Surrogate-model predictions (not first-principles results):

- Al3 In1 Mg1 Se10 Zn3 (R$\bar{3}$): ML-G0W0 with spin-orbit coupling estimated band-gap energy 2.59 eV
- Pb1 S2 (R$\bar{3}$m): ML-HSE06 with spin-orbit coupling estimated band-gap energy 0.72 eV
- C$_{11}$H$_{13}$BrN$_{2}$O$_{2}$S$_{2}$ (P$\bar{1}$): ML-DFT-HSE06 estimated band-gap energy 3.74 eV
- Zr3RhSi3 (C2/m): ML-DFT-HSE06 estimated band-gap energy 0.00 eV
- O6 Tl2 W1 (I4$_{1}$/acd): ML-DFT-HSE06 estimated band-gap energy 1.72 eV
- Ga1 In1 O8 Sb2 (P6$_{3}$): ML-DFT-HSE06 estimated band-gap energy 2.84 eV
- As6 Br6 Mg1 V2 (Pnnm): ML-HSE06 with spin-orbit coupling estimated band-gap energy 1.79 eV
- Ba3 Pb4 S4 Se8 Sn2 (Pnma): ML-DD-RSH-CAM with spin-orbit coupling estimated band-gap energy 1.71 eV